Surrogate-model predictions

| crystal | symmetry | system | method | remark | result |
|---|---|---|---|---|---|
| 4H-carborundum | P63mc | I–Pd defect pair (ISi–PdC) | ML-estimated HSE06 hybrid DFT | shallow levels aren't counted | (2+/1+) CTL above the VBM 1.16 eV |
| monoclinic hafnium zirconate (HfZrO4) | Pc | Mg–vacancy defect pair (MgHf–VHf), ordered alloy | surrogate HSE06 hybrid DFT | shallow levels aren't counted | (0/1-) CTL above the VBM 1.41 eV |
| corundum (aluminum(III) oxide) | - | Ti–Mn defect pair (Ti_Al–Mn_i) | estimated HSE06 hybrid DFT | shallow levels aren't counted | (1+/0) CTL above the VBM 5.09 eV |
| monoclinic hafnium(IV) oxide | P21/c | Ba–vacancy defect pair (BaHf–VHf) | estimated HSE06 hybrid DFT | shallow levels aren't counted | (0/2-) CTL above the VBM 1.79 eV |
| monoclinic zirconium(IV) oxide | P21/c | Fe–Li defect pair (FeZr–LiZr) | ML-estimated HSE06 hybrid DFT | shallow levels aren't counted | (1+/0) CTL above the VBM 0.78 eV |
| wurtzite gallium mononitride | P63mc | Si–vacancy defect pair (SiGa–VGa) | estimated HSE06 hybrid DFT | shallow levels aren't counted | (1+/0) CTL above the VBM 0.96 eV |
| rhombohedral LaAlO3 | R-3c | Fe on La's site next to Zr on Al's site | surrogate HSE06 hybrid DFT | shallow levels aren't counted | (1-/2-) CTL above the VBM 5.12 eV |